Surrogate-model predictions

Crystal	Functional	Work of separation [J/m²]
Cmce LaOS(110) on Cmc21 BaZnF4(110)	ML-predicted r2SCAN+rVV10	1.6